Estimates for ideal, clean interfaces

ML-estimated r²SCAN+rVV10 gives orthorhombic BaAg₂ (112) with an orthorhombic Fe₃Al₂Si₄ (001) overlayer a work of separation per unit area of 2.13 J m-2.
ML-estimated r²SCAN+rVV10 gives orthorhombic CaTiO₃ (001) with a MgCu2-type HfMo₂ (100) overlayer (remark: this method failed a lab check: work of separation) a work of separation per unit area of 2.43 J m-2.